| Crystal | Space group | Theory | Result |
|---|---|---|---|
| ScRuIn | P-62m, #189 | ML-r2SCAN | elastic constant (C33) 143 GPa |
| Mn2Al21B6 | Pnnm, #58 | ML-r2SCAN | vibrational free energy (100 K) 59.1 meV/atom |
| NbV3Mn4Al4 | P-3m1, #164 | ML-PBEsol | largest atomic moment 1.28 μB |
| cubic RuSi(100) covered by cubic ScPtSb(110) | - | ML-r2SCAN+rVV10 | interface dipole -0.60 eV |
| BSb3N | P-3, #147 | ML-r2SCAN | wavelength (dip in reflectance) 565 nm |
| Te7Ni5 | C2/m, #12 | ML-r2SCAN | interband ε2 (0.5 eV) 96 |
| Ca2Sn9Pt4Au6 | P4mm, #99 | ML-r2SCAN | Poisson ratio 0.408 |
| Cs2Ti6O13 | C2/m, #12 | ML-r2SCAN | zero point energy 67.2 meV/atom |